ML-r2SCAN gives cubic IrFeV2 (space group Fm-3m) a bulk modulus of 210 GPa.

ML-HSE06 gives cubic CuCo4Zr (space group F-43m) a predicted band gap of 0.00 eV.

ML-r2SCAN+rVV10 with HSE06 band edges predicts that Cu3Al(100) on a RbS(101) (Immm) substrate (remark: this method failed a lab check) has an electron barrier of 1.43 eV.

ML-r2SCAN predicts that orthorhombic RuBa3O5 (space group Immm) has an energy of formation of -2.39 eV per atom.

ML-HSE06 predicts that triclinic KCaSiBiI2O8 (space group P-1) has a predicted band gap of 3.74 eV.

ML-r2SCAN+rVV10 predicts that a film of Mo3Te4(10-11) on PtGe2(101) (remark: this method failed a lab check) has a work of separation of 1.03 J/m².

ML-r2SCAN with hybrid band edges gives ML MoTe2 with an a-Sc0.6Si0.4O1.7 overlayer (remark: a learned potential made the glass; this method failed a lab check) an electron barrier of 2.07 eV.

ML-r2SCAN gives As and Mn on each other's sites in Mn4As3 (space group Cmcm) (charge: 0) an energy to exchange two nearby atoms of 3.01 eV.

ML-r2SCAN gives the a-SiO2/a-HfO2 heterostructure with a ternary oxide interlayer of 50 cation% Be and 50 cation% Ce (remark: a learned potential made the glass; this method failed a lab check; the HfO2 is largely crystalline) a threshold shift of -0.318 V.

an ML model of a learned potential predicts that Si0.55Al0.32Y0.13O0.906N0.579 glass has a density of 3.17 g/cm³.

ML-r2SCAN with HSE06 band edges predicts that CaSi/3C-SiC(001) (remark: this method failed a lab check) has an electron barrier of 0.37 eV.

ML-r2SCAN predicts that Si0.53Al0.34Ca0.13O1.551N0.099 glass (remark: a learned potential made the glass) has a static dielectric constant of 6.50.

ML-r2SCAN predicts that a (001)-oriented surface of tetragonal CuTiZr (space group P4/nmm) has a work function of 3.97 eV.

ML-r2SCANh gives monoclinic SnCeSr2O6 (space group Pm) an electronic permittivity of 4.08.

ML-r2SCAN+D3 gives Ga17Te83 glass (remark: a learned potential made the glass) a formation energy of -0.05 eV/atom.

ML-HSE06 + SOC predicts that In0.5Al0.5As0.9375Sb0.0625/AlAs0.625Sb0.375 on InP(001) (remark: this method failed a lab check) has an electron barrier from the first layer into the second of 0.34 eV.